Properties predicted by machine learning

manganese aluminium boride (P$\bar{3}$m1) by ML-DFT (r2SCAN) → energy of formation -0.28 eV per atom